formula	space group	case	method	work function φ [eV]
(101) Au3CuMg surface	#15	-	ML-r2SCAN	4.6
(110) Bi4Ir4Ba3 surface	#217	-	ML-r2SCAN	2.7
(10-11) PdRb3 surface	#194	-	ML-r2SCAN+rVV10	2.0
(10-10) Ti2CSb surface	#194	-	ML-r2SCAN	4.2
(110) AlZr2N3 surface	#139	-	ML-r2SCAN	2.2
(10-11) GdUSi surface	#194	-	ML-r2SCAN	3.0
(11-20) CuNi4La surface	#187	-	ML-r2SCAN	3.7
TiCrTc	Cmcm	(130) surface	ML-r2SCAN+rVV10	4.0
SrAu2In2	P4/nmm	(103) surface	ML-r2SCAN	3.7
Sr3Al2Au2	Immm	(001) surface	ML-r2SCAN	2.2
(010) PdMo3 surface	#71	-	ML-r2SCAN	4.7
(010) Bi2In3AcB6 surface	#64	-	ML-r2SCAN	4.0
(001) Zr2Hf2Ge3P2 surface	#71	-	ML-r2SCAN+rVV10	4.8
(103) AlTi2 surface	#140	-	ML-PBEsol	4.0
(010) Ca3SrBa2 surface	#65	-	ML-r2SCAN	2.5
(100) ZnPu4S3 surface	#139	-	ML-r2SCAN	2.9
(102) Ag4CaBa3 surface	#123	-	ML-r2SCAN	2.5
(011) Al2Ba surface	#74	-	ML-r2SCAN	2.2
Ca2RuRhGe2	P-4m2	(001) surface	ML-r2SCAN	2.3
(001) Rh2MgCa2 surface	#71	-	ML-r2SCAN	2.2
(110) CuIr2Ca2 surface	#71	-	ML-r2SCAN	3.2
(001) ZrSi surface	#62	-	ML-r2SCAN	3.6
(10-4) CuOs surface	#14	-	ML-r2SCAN	5.0
(10-11) SnCuW2 surface	#156	-	ML-r2SCAN	4.5
(210) SnCo4U surface	#216	-	ML-r2SCAN	4.0
(112) AgScGe surface	#62	-	ML-r2SCAN	4.3
S3Ge5P	C2	(201) surface	ML-r2SCAN	4.9
(10-3) GaCo4Nb surface	#2	-	ML-r2SCAN	4.6
(111) PdRu2Ta surface	#123	-	ML-r2SCAN+rVV10	4.9
(01-13) V2Ta surface	#164	-	ML-r2SCAN	4.2
(0001) Au2GeBi surface	#166	-	ML-r2SCAN	4.3
(10-10) Mo2Cr2Te5 surface	#194	-	ML-r2SCAN+rVV10	4.7